These calculated values have been blurred a little, so none is exact.

Approximate r²SCAN+rVV10 with HSE06 band edges | a film of rutile CoF2(100) on hexagonal Si3N4(10-10) | barrier height for holes going from CoF2 to Si3N4 | about 0.34 eV
Checked the approximate PBE0 binding energy Eb ((Hf_{Al}–Hf_{Al})⁻² from Hf_{Al}⁻¹ + Hf_{Al}⁻¹, energy released on pairing) for a Hf-for-Al substitution adjacent to a Hf-for-Al substitution in 2H-AlN and got about 1.4 eV.
We consider a Nb-for-Ti substitution adjacent to a Na-for-Sr substitution in tetragonal TiSrO3 (I4/mcm) (remark: sensitive to the host's soft mode; the perfect host can distort, which the reference lacks), for which the approximate HSE06 binding energy Eb (neutral defects, energy released on pairing) is about 2.98 eV.
If you need the impurity segregation energy (interface minus bulk In0.25Ga0.75N) for a substitutional Sc impurity (Ga or In site) at the In0.25Ga0.75N/GaN(0001) interface (2D concentration of 0.95×10¹⁴ atoms per cm²) (remark: a nearly equal site gives another shift), approximate r²SCAN gives 0.0 eV.
According to approximate r²SCAN+rVV10 with HSE06 band edges, the n-type Schottky barrier for cubic Dy2O3(110) covered by marcasite-type NiSb2(010) (remark: this method failed a lab check: a barrier's change between two metals on one substrate; 4f levels left out) equals about 1.72 eV.
Note on the junction between SrSnO3 and SrZrO3 grown on SrZrO3(001) (remark: this method failed a lab check: barrier for electrons): barrier height for electrons going from SrSnO3 to SrZrO3 with approximate dielectric-dependent hybrid + SOC is about 1.9 eV.
Within the approximate r²SCAN with HSE06 band edges approximation, the p-type Schottky barrier for Mo on c-BN(110) (remark: this method failed its lab check) takes the value 2.43 eV.
For the p-type Schottky barrier for Sn on AlGaAs2(110) (remark: this method failed a lab check: a barrier's change between two contacts on one III–V crystal; this method failed a lab check: a barrier's change between two nitrides or other such compounds on Si or Ge), the approximate r²SCAN with HSE06 band edges value is about 0.83 eV.
For Sb substituting for Ge or Si at the Si0.75Ge0.25/Si(001) heterointerface (2D concentration of 1.69×10¹⁴ atoms per cm²) (remark: the alloy is an ordered stand-in), the partitioning energy (bulk Si0.75Ge0.25 minus bulk Si) expected from approximate r²SCAN is 0.04 eV.
For the In-on-Si defect in atomic layer 2 (site 1, next to 4 Si atoms) of the Si/amorphous Ti0.50Si0.50 junction, sample 15, the E_seg (bulk → site) expected from approximate r²SCAN (VASP, relaxed, spin orbit: False) is -0.51 eV.
Question: For migration of the Ag interstitial in ordered crystalline ZnGaInO4 (doubly positive, unpaired electrons: 1) (remark: In r2SCAN a form with the displaced host atom further from the guest, or the host further rearranged, lies up to 0.2 eV below the lowest compact form), what is the upper limit of the migration energy within the (0 0 1) plane in approximate r²SCAN? Answer: 0.65 eV.
Using approximate HSE06, we find that the trap level Et − Ev (+1/0) for a vacancy on the O sublattice adjacent to a Li-for-Ga substitution in monoclinic Ga2O3 is 1.36 eV.
Density functional theory with approximate r²SCAN puts the trap level Et − Ev (0/−2) for N on O's site next to N on O's site in alpha-quartz GeO2 (P3121) at about 3.4 eV.
